A fitted model's guesses for possibly hypothetical materials

an ML model of a dielectric-dependent hybrid with spin–orbit coupling run on NaNb0.75Sb0.25O3/KTaO3 on LaAlO3(001) (remark: this method failed a lab check) finished: valence-band offset (NaNb0.75Sb0.25O3 minus KTaO3) = -0.11 eV
an ML model of a dielectric-dependent hybrid with spin–orbit coupling run on PbSnO3/KNbO3 heterojunction, strained to GdScO3 (001) (remark: this method failed a lab check) finished: valence-band offset (PbSnO3 minus KNbO3) = 0.46 eV
an ML model of a dielectric-dependent hybrid with spin–orbit coupling run on β-(Al0.375Ga0.625)2O3/β-Al1.25In0.5Ga0.25O3 heterojunction, strained to β-Al0.5In0.5GaO3 (010) (remark: this method failed a lab check) finished: valence-band offset (β-Al0.75Ga1.25O3 minus β-Al1.25In0.5Ga0.25O3) = 0.21 eV
an ML model of a dielectric-dependent hybrid with spin–orbit coupling run on PbGeO3/BiAlO3 heterojunction, strained to NaNbO3 (001) (remark: this method failed a lab check) finished: valence-band offset (PbGeO3 minus BiAlO3) = 0.18 eV